Compound & Symmetry & System & Method & Remark & (+/0) level's depth below the conduction band minimum [eV] \\
\hline
Rb$_{2}$Gd$_{2}$Te$_{3}$S & P3m1, no. 156 & sulfur interstitial & ML-HSE06 & further charges may be stable & 1.84 \\
As2S3 & C2/m & S on As's site & ML-DD-RSH-CAM & further charges may be stable & 1.09 \\
SnNb2O6 & C2/c & N on O's site & ML-HSE06 & further charges may be stable & 2.05 \\
B10H14Cu2I2N4Se2 & P21/c & I vacancy & ML-DD-RSH-CAM & further charges may be stable & 2.41 \\
spinel ZnRh$_{2}$O$_{4}$ & - & chlorine replacing oxygen & ML-DD-RSH-CAM & further charges may be stable & 0.78 \\
CuZn$_{2}$GaSe$_{4}$ & I$\bar{4}$2m, no. 121 & zinc-on-copper antisite & ML-r²SCAN with HSE06 band edges & further charges may be stable & 0.01 \\
Na3Pr2HoAg6Sb6 & I-43m & interstitial Ho & ML-r²SCAN with HSE06 band edges & further charges may be stable; 4f levels left out & 0.01 \\
Sr$_{5}$Ga$_{6}$O$_{14}$ & P2$_{1}$/c, no. 14 & cobalt replacing gallium & ML-HSE06 & further charges may be stable & 3.44 \\
Bi$_{2}$OS$_{2}$ & P4/nmm, no. 129 & fluorine replacing oxygen & ML-HSE06 & further charges may be stable & 0.00 \\
SrCa$_{2}$P$_{2}$ & P$\bar{3}$m1, no. 164 & oxygen replacing phosphorus & ML-r²SCAN+rVV10 with HSE06 band edges & further charges may be stable & 0.48 \\
Ge$_{5}$B$_{11}$ & P31m, no. 157 & boron vacancy defect & ML-HSE06 & further charges may be stable & 1.35 \\
Ag$_{2}$ZnIn$_{2}$S$_{5}$ & Cm, no. 8 & hydrogen interstitial & ML-r²SCAN with HSE06 band edges & further charges may be stable & 0.01 \\
Cu$_{2}$SiSeS$_{2}$ & Imm2, no. 44 & niobium replacing silicon & ML-HSE06 & further charges may be stable & 0.90 \\
SrO & Fm$\bar{3}$m, no. 225 & lithium replacing strontium & ML-r²SCAN with HSE06 band edges & further charges may be stable & 4.39 \\
Na3PO4 & Pmn21 & Cu on Na's site & ML-HSE06 & further charges may be stable & 4.02 \\
KLiY$_{2}$O$_{4}$ & Cmcm, no. 63 & nitrogen replacing oxygen & ML-HSE06 & further charges may be stable & 4.42 \\